compound  symmetry  case  functional  remark  result
DyHfC2  Pnma  -  ML-r²SCAN  4f levels left out  predicted energy band gap 0.00 eV
Ba6Bi2O11  P1  -  ML-r²SCAN  -  m_h 7.4 m₀
CaFeSi2  P21/m  neutral iron monovacancy, Fe-rich  ML-r²SCAN  -  formation energy E_f 1.10 eV
Sr4Ca2Sn3Te8S4  P21  -  ML-HSE  -  electronic part of the relative permittivity (ε_el) 6.60
Si3B3O9N  P-6c2  nitrogen interstitial  ML-DD-RSH-CAM  further charges may be stable  (+/0) thermodynamic transition level above the valence band edge 3.13 eV
melt-quenched amorphous Ga19Sb22Se8S51  -  -  ML-HSE  a learned potential made the glass  predicted E_g excluding tail states 2.26 eV
a-SiO2/a-HfO2 interface with Ca–Nd oxide interlayer (cation ratio 50:50)  -  -  ML-r²SCAN  a learned potential made the glass; this method failed a lab check; the HfO2 is largely crystalline  shift in threshold voltage -0.762 V
Ag2W2O7  P-1  interstitial O  ML-r2SCAN with HSE06 band edges  further charges may be stable  (0/-) thermodynamic transition level above the valence band edge 1.12 eV
Ta2ScCN2  Amm2  -  ML-r²SCAN  -  incompressibility 293 GPa
monolayer WSSe (S side down) on Zr(0001)  -  -  ML-r2SCAN+rVV10  -  unrelaxed interfacial cleavage energy 2.68 J/m^2
BaCaCdHSeI5  C2/m  -  ML-r2SCAN+rVV10  -  electron effective mass m* 0.62 m₀
MgAlSbSe  Pca21  -  ML-r2SCAN+rVV10  -  predicted energy band gap 2.12 eV
SrMg3I7Cl(11-2) slab  C2/m  from the bulk band edges  ML-r2SCAN+rVV10  -  E_vac − E_VBM 6.57 eV
RbK2Br3  P-3m1  -  ML-r2SCAN+rVV10  -  m_h 3.5 m₀
AgPt2Br6(0001) slab  P-31m  -  ML-r2SCAN+rVV10  -  surface energy γ 0.18 J/m^2
RaCa2Y6O12  P-6  -  ML-r²SCAN  -  m_h 5.9 m₀
TaMg4Se4  I4/m  (310) surface  ML-r²SCAN  -  vacuum work function 3.36 eV
Fdd2 Y3Ge5(011) on P4/mmm Ba2Nb5O9(001)  -  -  ML-r2SCAN+rVV10  this method failed a lab check  work per unit area to separate the interface into two free surfaces 1.33 J/m^2
TbPt2Al  P63/mmc  -  ML-r²SCAN  4f levels left out  predicted energy band gap 0.00 eV
ZnFe2SiO6  C2/c  at 300 K  ML-r²SCAN  -  isotopically pure κ_ph 4.1 W m⁻¹ K⁻¹
hexagonal WSe2(0001)/hexagonal AlN(10-10) interface  -  -  ML-r2SCAN+rVV10  this method failed a lab check  work per unit area to separate the interface into two free surfaces 0.46 J/m^2
orthorhombic CsO(011)/cubic CaO(100) interface  -  -  ML-r2SCAN+rVV10 with HSE06 band edges  -  band offset VBM(CsO) − VBM(CaO) 2.70 eV
P7Cu8TaTe20  Cm  -  ML-HSE  -  predicted energy band gap 0.59 eV
Cs2NaOsO6  Fmm2  -  ML-r²SCAN  -  incompressibility 29.1 GPa
NaNbO3(110) slab  P2/c  -  ML-r2SCAN+U  -  surface energy γ 0.66 J/m^2
RbKTeO3  P-3  -  ML-r2SCAN+rVV10  -  formation energy per atom -1.67 eV atom⁻¹
Cr2AlCo2  Cmmm  -  ML-r²SCAN  -  incompressibility 143 GPa
Mo3SeCl7  P3m1  -  ML-r2SCAN+U+rVV10  -  electron effective mass m* 2.04 m₀
SnMn2As2  I4/mmm  neutral tin monovacancy, Sn-rich  ML-r²SCAN  -  formation energy E_f 0.66 eV
cubic SiGe(110)/tetragonal Ba2OTe(001) interface  -  -  ML-r2SCAN+rVV10 with HSE06 band edges  -  band offset VBM(SiGe) − VBM(Ba2OTe) 0.92 eV
(NOF2)(BF4)  C2  -  ML-HSE  -  predicted energy band gap 5.10 eV
Ba2Sn2Sb3  C2/m  -  ML-r2SCAN+rVV10  -  modulus of rigidity 16.6 GPa